Surrogate-model predictions

Crystal  Theory  Remark  Result
Im-3m Cr(111) on C2/m Hf2Te(001)  surrogate r2SCAN+rVV10  -  interface separation energy 1.79 J/m2
hexagonal TiB2(0001)/cubic Ba3SnO(110)  surrogate r2SCAN+rVV10  -  interface separation energy 1.6 J/m2
I4/mmm TiAl3(001) on Pm-3m SrTiO3(110)  surrogate r2SCAN+rVV10  this method failed a lab check: work of separation  interface separation energy 1.72 J/m2
cubic Mo3Si(100)/fcc Pb(100)  surrogate r2SCAN+rVV10  -  interface separation energy 2.35 J/m2
hexagonal WC(10-11)/orthorhombic ZrPtGe(100)  surrogate r2SCAN+rVV10  -  interface separation energy 4.64 J/m2
orthorhombic BaCeO3(001)/cubic HfO2(110)  surrogate r2SCAN+rVV10  -  interface separation energy 2.35 J/m2
cubic PtP2(110)/cubic SrTiO3(110)  surrogate r2SCAN+rVV10  -  interface separation energy 1.24 J/m2
Ca(001)/KBr(110) interface  surrogate r2SCAN+rVV10  this method failed a lab check: a work of adhesion's change between two substrates  work of interfacial separation per unit area 0.37 J/m2